Surrogate-model predictions

compound  theory  remark  ideal work of separation [J m⁻²]
fcc Pt (110)/monoclinic TiO (201) junction  surrogate r2SCAN+rVV10  -  4.27
Pm-3m Ti3AlN(100) on Pmmn TaNi3(001)  surrogate r2SCAN+rVV10  -  3.99
tetragonal MoO₂ (001)/cubic KCl (100) junction  surrogate r2SCAN+rVV10  this method failed a lab check: work of separation  0.53
tetragonal ZrO₂ (101)/scheelite-type ZrGeO₄ (112) junction  surrogate r2SCAN+rVV10  -  2.86
ZrSi2-type HfGe₂ (010)/hexagonal Ta₄AlC₃ (0001) junction  surrogate r2SCAN+rVV10  -  4.32
Al(001) on NiGe(210) (MnP structure)  surrogate r2SCAN+rVV10  this method has passed no lab check, and failed one on pairs that react  2.26
MAX-phase Ti₂AlN (0001)/tetragonal VNi₃ (001) junction  surrogate r2SCAN+rVV10  -  5.8
tetragonal Y₂BiO₂ (101)/cubic ScSe (100) junction  surrogate r2SCAN+rVV10  -  0.67
tetragonal Nb₅Si₃ (110)/rock-salt InTe (110) junction  surrogate r2SCAN+rVV10  -  2.55
Pnma Cd2GeAs4(001) on I41/a CaWO4(001)  surrogate r2SCAN+rVV10  -  0.46
P213 CoSi(111) on C2/m NbTe2(20-1)  surrogate r2SCAN+rVV10  -  2
tetragonal Nb₅Ge₃ (211)/Ruddlesden-Popper Ba₂ZrS₄ (001) junction  surrogate r2SCAN+rVV10  this method failed a lab check: work of separation  1.05